ML-r2SCAN with HSE06 band edges gives S on As's site in CaGa2As2 (space group R-3m) (in the growth that favours it most) (remark: further charges may be stable) a formation energy E_f of the defect with charge -1 for a Fermi level at the top of the valence band of 2.63 eV. ML-r2SCAN with HSE06 band edges predicts that a C_As center in aluminium arsenide (AlAs) (space group F-43m) (defect formation energy minimized over growth conditions) (remark: further charges may be stable) has a formation energy E_f of the defect with charge -1 for a Fermi level at the top of the valence band of 2.15 eV. ML-r2SCAN+rVV10 with HSE06 band edges gives a Ni_Zn center in Zn3TeSe2 (space group Cc) (defect formation energy minimized over growth conditions) (remark: further charges may be stable) a formation energy E_f of the defect with charge -1 for a Fermi level at the top of the valence band of 2.09 eV. ML-r2SCAN with HSE06 band edges gives a N_O center in Ba4AgAuO6 (space group Cmcm) (defect formation energy minimized over growth conditions) (remark: further charges may be stable) a formation energy E_f of the defect with charge -1 for a Fermi level at the top of the valence band of 5.73 eV. ML-r2SCAN with HSE06 band edges predicts that a Vac_Y center in YBTe2Se (space group Cmc21) (defect formation energy minimized over growth conditions) (remark: further charges may be stable) has a formation energy E_f of the defect with charge -1 for a Fermi level at the top of the valence band of 2.87 eV. ML-r2SCAN+rVV10 with HSE06 band edges gives a Sn_Sb center in diantimony trisulfide (Sb2S3) (space group C2/m) (defect formation energy minimized over growth conditions) (remark: further charges may be stable) a formation energy E_f of the defect with charge -1 for a Fermi level at the top of the valence band of 1.28 eV. ML-r2SCAN with HSE06 band edges predicts that Ge on B's site in Li3BS3 (space group Pnma) (in the growth that favours it most) (remark: further charges may be stable) has a formation energy E_f of the defect with charge -1 for a Fermi level at the top of the valence band of 3.98 eV. ML-r2SCAN with HSE06 band edges gives a La_Sb center in half-Heusler TmPtSb (defect formation energy minimized over growth conditions) (remark: further charges may be stable) a formation energy E_f of the defect with charge -1 for a Fermi level at the top of the valence band of 2.97 eV. ML-r2SCAN+rVV10 with HSE06 band edges predicts that Mg on In's site in AgMgInTe3 (space group Cm) (in the growth that favours it most) (remark: further charges may be stable) has a formation energy E_f of the defect with charge -1 for a Fermi level at the top of the valence band of 0.78 eV. ML-r2SCAN+rVV10 with HSE06 band edges predicts that In on Sn's site in HfPtSn (space group F-43m) (in the growth that favours it most) (remark: further charges may be stable) has a formation energy E_f of the defect with charge -1 for a Fermi level at the top of the valence band of 0.38 eV. ML-r2SCAN+rVV10 with HSE06 band edges predicts that Ge on Se's site in RbBSe3 (space group P21/c) (in the growth that favours it most) (remark: further charges may be stable) has a formation energy E_f of the defect with charge -1 for a Fermi level at the top of the valence band of 2.90 eV. ML-r2SCAN+rVV10 with HSE06 band edges gives P on Se's site in CaZn2Se4 (space group P4/nnc) (in the growth that favours it most) (remark: further charges may be stable) a formation energy E_f of the defect with charge -1 for a Fermi level at the top of the valence band of 2.21 eV.